Within ML-r²SCAN+rVV10 with HSE06 band edges, a magnesium substitutional on aluminum (Mg_{Al}) in AlZnSbSe [R3m] (at the chemical potential limit most favorable to the defect) (remark: further charges may be stable) is found to have a defect formation energy at mid-gap of 1.26 eV. An oxygen interstitial (O_{i}) in gamma-Ta2Ba4O9 [P63/m] (at the chemical potential limit most favorable to the defect) was studied in ML-r²SCAN with HSE06 band edges (remark: further charges may be stable), where its defect formation energy at mid-gap equals 0.52 eV. Within ML-r²SCAN with HSE06 band edges, hydrogen in an interstitial position (H_{i}) in ordered Ba1.5Ca0.5Si [Ibam] (at the chemical potential limit most favorable to the defect) (remark: further charges may be stable) is found to have a defect formation energy at mid-gap of 0.32 eV. Within ML-r²SCAN+rVV10 with HSE06 band edges, hydrogen in an interstitial position (H_{i}) in BaAs2 [Pc] (at the chemical potential limit most favorable to the defect) (remark: further charges may be stable) is found to have a defect formation energy at mid-gap of 1.19 eV. Aluminum in an interstitial position (Al_{i}) in S2GeP4 [Pnma] (at the chemical potential limit most favorable to the defect) was studied in ML-r²SCAN with HSE06 band edges (remark: further charges may be stable), where its defect formation energy at mid-gap equals 2.87 eV. Within ML-r²SCAN with HSE06 band edges, a potassium substitutional on barium (K_{Ba}) in Ba7ZrB6O18 [R-3] (at the chemical potential limit most favorable to the defect) (remark: further charges may be stable) is found to have a defect formation energy at mid-gap of -0.45 eV. Gallium in an interstitial position (Ga_{i}) in Cu3PSe4 (copper selenophosphate) [I-42m] (at the chemical potential limit most favorable to the defect) was studied in ML-r²SCAN with HSE06 band edges (remark: further charges may be stable), where its defect formation energy at mid-gap equals 2.89 eV. A sulfur vacancy defect (Vac_{S}) in MgAg2GeS4 [I-4] (at the chemical potential limit most favorable to the defect) was studied in ML-r²SCAN with HSE06 band edges (remark: further charges may be stable), where its defect formation energy at mid-gap equals 1.75 eV. Within ML-r²SCAN+rVV10 with HSE06 band edges, antisite silicon on the arsenic sublattice (Si_{As}) in SiAs4S8 [F-43m] (at the chemical potential limit most favorable to the defect) (remark: further charges may be stable) is found to have a defect formation energy at mid-gap of 1.21 eV. Within an ML model of the study of a defect (r²SCAN+rVV10, against HSE06's band edges), nitrogen in an interstitial position (N_{i}) in SiTeS [P21/c] (remark: further charges may be stable) is found to have a mid-gap defect formation energy in the most favourable chemical-potential limit of 2.84 eV. A chromium substitutional on silicon (Cr_{Si}) in Y2Si2O7 (YDS) [C2/m] (at the chemical potential limit most favorable to the defect) was studied in ML-r²SCAN with HSE06 band edges (remark: further charges may be stable), where its defect formation energy at mid-gap equals 1.01 eV. Within ML-r²SCAN with HSE06 band edges, a bismuth interstitial (Bi_{i}) in TaMg2BiO6 [R3] (at the chemical potential limit most favorable to the defect) (remark: further charges may be stable) is found to have a defect formation energy at mid-gap of 5.16 eV. Within an ML model of the study of a defect (r²SCAN, against HSE06's band edges), hydrogen in an interstitial position (H_{i}) in Al4GeO8 [C2/m] (remark: further charges may be stable) is found to have a mid-gap defect formation energy in the most favourable chemical-potential limit of 0.84 eV. Within ML-r²SCAN+rVV10 with HSE06 band edges, S vacancy in TlCuMoSe2S2 [C2] (in the growth that favours it most) (remark: further charges may be stable) is found to have a defect formation energy at mid-gap of 1.90 eV. Within ML-r²SCAN+rVV10 with HSE06 band edges, a magnesium substitutional on gallium (Mg_{Ga}) in GaAs (gallium(III) arsenide) [F-43m] (at the chemical potential limit most favorable to the defect) (remark: further charges may be stable) is found to have a defect formation energy at mid-gap of 0.34 eV. Within ML-r²SCAN+rVV10 with HSE06 band edges, an oxygen substitutional on sulfur (O_{S}) in SnAs2S6 [R3] (at the chemical potential limit most favorable to the defect) (remark: further charges may be stable) is found to have a defect formation energy at mid-gap of 0.54 eV.